Learned estimates of DFT results for known or invented materials (not first-principles results)

Calculations on 60Y₂O₃·22.4TiO₂·17.6GeO₂ glass with ML-r2SCAN+rVV10 (remark: a learned potential made the glass) yield a formation energy of -3.56 eV/atom.
Calculations on glassy Fe₅₆Co₃₂B₁₂ with ML-r2SCAN meta-GGA (remark: a learned potential made the glass) yield a formation energy of 0.04 eV/atom.
Calculations on Si₅Sb₅₀S₄₅ glass with ML-r2SCAN+rVV10 (remark: a learned potential made the glass) yield a formation energy of -0.18 eV/atom.
Calculations on Zr₀.₃₈Hf₀.₃₈Al₀.₂₄O₁.₅₆₁N₀.₂₁₃ glass with ML-r2SCAN+rVV10 (remark: a learned potential made the glass) yield a formation energy of -3.33 eV/atom.
With ML-r2SCAN+rVV10, we obtain for amorphous Si74La16B10 oxynitride with 13% N (remark: a learned potential made the glass) a formation energy of -2.78 eV/atom.
Calculations on glassy Co₈₆Ga₅B₉ with ML-r2SCAN meta-GGA (remark: a learned potential made the glass) yield a formation energy of 0.07 eV/atom.
With ML-r2SCAN+rVV10, we obtain for La0.91Al0.07Hf0.02O1.4N0.07 glass (remark: a learned potential made the glass) a formation energy of -3.51 eV/atom.
Calculations on Co₅₆P₄₄ glass with ML-r2SCAN meta-GGA (remark: a learned potential made the glass) yield a formation energy of -0.32 eV/atom.
With ML-r2SCAN+rVV10, we obtain for amorphous Sn57Ge43 oxide (remark: a learned potential made the glass) a formation energy of -1.68 eV/atom.
With ML-r2SCAN meta-GGA, we obtain for glassy Ni₆₄Ta₁₉Si₁₇ (remark: a learned potential made the glass) a formation energy of -0.30 eV/atom.
With ML-r2SCAN+rVV10, we obtain for 97.4HfO₂·1.5La₂O₃·1Al₂O₃ glass (remark: a learned potential made the glass) a formation energy of -3.73 eV/atom.
Calculations on Bi₉Te₅₄Se₃₇ glass with ML-r2SCAN+rVV10 (remark: a learned potential made the glass) yield a formation energy of 0.04 eV/atom.
With ML-r2SCAN+rVV10, we obtain for amorphous Ga71Ba29 oxynitride with 45% N (remark: a learned potential made the glass) a formation energy of -1.57 eV/atom.
With ML-r2SCAN+rVV10, we obtain for amorphous Ga33Sn29In21Zn17 oxide (remark: a learned potential made the glass) a formation energy of -1.82 eV/atom.
Calculations on amorphous Sb21Ga19S52Te8 with ML-r2SCAN+rVV10 (remark: a learned potential made the glass) yield a formation energy of -0.39 eV/atom.
Calculations on Si₅₃As₃₂S₁₅ glass with ML-r2SCAN+rVV10 (remark: a learned potential made the glass) yield a formation energy of -0.06 eV/atom.
Calculations on Ba₀.₃₃Hf₀.₃₂La₀.₃₁Al₀.₀₄O₁.₂₀₂N₀.₁₉₆ glass with ML-r2SCAN+rVV10 (remark: a learned potential made the glass) yield a formation energy of -3.20 eV/atom.
Calculations on 60.1HfO₂·20.3Lu₂O₃·19.6La₂O₃ glass with ML-r2SCAN+rVV10 (remark: a learned potential made the glass) yield a formation energy of -3.77 eV/atom.
With ML-r2SCAN+rVV10, we obtain for As₃₉Sb₉P₉Te₄₃ glass (remark: a learned potential made the glass) a formation energy of 0.12 eV/atom.
With ML-r2SCAN+rVV10, we obtain for 39.9B₂O₃·60.1MgO glass (remark: a learned potential made the glass) a formation energy of -2.74 eV/atom.
With ML-r2SCAN+rVV10, we obtain for amorphous Zn53Si27W20 oxide (remark: a learned potential made the glass) a formation energy of -2.20 eV/atom.
Calculations on amorphous Si70H9Nb9N12 at 2.523 g/cm³ with ML-r2SCAN+rVV10 (remark: a learned potential made the glass) yield a formation energy of -0.06 eV/atom.
With ML-r2SCAN+rVV10, we obtain for amorphous Zn49Fe26Sn25 oxide (remark: a learned potential made the glass) a formation energy of -1.74 eV/atom.
Calculations on 83SiO₂·17Y₂O₃ glass with ML-r2SCAN+rVV10 (remark: a learned potential made the glass) yield a formation energy of -3.22 eV/atom.
Calculations on amorphous La71Ba16Hf13 oxide with ML-r2SCAN+rVV10 (remark: a learned potential made the glass) yield a formation energy of -3.59 eV/atom.
With ML-r2SCAN+rVV10, we obtain for Ge₃₈As₄Sb₂₀Te₃₈ glass (remark: a learned potential made the glass) a formation energy of 0.09 eV/atom.
With ML-r2SCAN+rVV10, we obtain for 69.5Al₂O₃·30.5TeO₂ glass (remark: a learned potential made the glass) a formation energy of -2.79 eV/atom.
Calculations on Ge₂₂Te₂₀Se₅₈ glass with ML-r2SCAN+rVV10 (remark: a learned potential made the glass) yield a formation energy of -0.10 eV/atom.
With ML-r2SCAN+rVV10, we obtain for amorphous Sn46Ge39In15 oxide (remark: a learned potential made the glass) a formation energy of -1.72 eV/atom.
With ML-r2SCAN+rVV10, we obtain for Si₄₁N₂₁H₃₈ glass (2.360 g/cm3) (remark: a learned potential made the glass) a formation energy of -0.28 eV/atom.
Calculations on 74.6ZrO₂·17.3GeO₂·8.1Sc₂O₃ glass with ML-r2SCAN+rVV10 (remark: a learned potential made the glass) yield a formation energy of -3.37 eV/atom.
Calculations on Sb₇₇C₂N₂₁ glass (2.334 g/cm3) with ML-r2SCAN+rVV10 (remark: a learned potential made the glass) yield a formation energy of 0.21 eV/atom.